Estimated by a model fitted to DFT

{"formula": "GaN", "case": "carbon–potassium complex (C_i–K_i)", "xc": "surrogate HSE06", "remark": "shallow levels aren't counted", "(0/-1) acceptor level above the valence band [eV]": 3.14}
{"formula": "HfO2", "sg": "Pca2_1, #29", "case": "niobium–chromium complex (Nb_Hf–Cr_i)", "xc": "estimated HSE06", "remark": "shallow levels aren't counted", "(+4/+3) transition level above the valence band [eV]": 1.82}
{"formula": "HfZrO4", "sg": "Pc, #7", "case": "fluorine–rhenium complex (FO–ReZr), long-range-ordered alloy", "xc": "estimated HSE06", "remark": "shallow levels aren't counted", "(+1/0) donor level above the valence band [eV]": 4.36}
{"formula": "monoclinic ZrO2", "case": "silver–silicon complex (AgZr–SiZr)", "xc": "estimated HSE06", "remark": "shallow levels aren't counted", "(+1/0) donor level above the valence band [eV]": 0.57}
{"formula": "rhombohedral perovskite LaAlO3", "case": "boron–titanium complex (BAl–TiLa)", "xc": "ML-HSE06", "remark": "shallow levels aren't counted", "(+2/+1) double donor level above the valence band [eV]": 0.47}
{"formula": "ZnO", "case": "carbon–sulfur complex (CO–SO)", "xc": "estimated HSE06", "remark": "shallow levels aren't counted", "(0/-1) acceptor level above the valence band [eV]": 2.23}
{"formula": "4H-SiC", "sg": "P63mc", "case": "In on C's site next to interstitial N", "xc": "ML-HSE06", "remark": "shallow levels aren't counted", "(+1/0) donor level above the valence band [eV]": 1.06}
{"formula": "diamond cubic Si", "sg": "Fd-3m", "case": "P on Si's site next to interstitial vanadium (V, which isn't a vacancy)", "xc": "ML-estimated HSE06", "remark": "shallow levels aren't counted", "(+1/0) donor level above the valence band [eV]": 0.82}
{"formula": "hexagonal La2O3", "case": "carbon–iron complex (CLa–FeLa)", "xc": "ML-predicted HSE06", "remark": "shallow levels aren't counted", "(+1/0) donor level above the valence band [eV]": 2.62}
{"formula": "InGaZnO4", "sg": "P2/m, #10", "case": "lithium–strontium complex (LiGa–SrIn), long-range-ordered alloy", "xc": "surrogate HSE06", "remark": "shallow levels aren't counted", "(0/-1) acceptor level above the valence band [eV]": 0.94}
{"formula": "quartz (SiO2)", "sg": "P3_221, #154", "case": "gallium–potassium complex (GaSi–KSi)", "xc": "estimated HSE06", "remark": "shallow levels aren't counted", "(0/-1) acceptor level above the valence band [eV]": 2.31}
{"formula": "Si2N2O", "sg": "Cmc21", "case": "C on N's site next to P on O's site", "xc": "ML-HSE06", "remark": "shallow levels aren't counted", "(+2/+1) double donor level above the valence band [eV]": 0.76}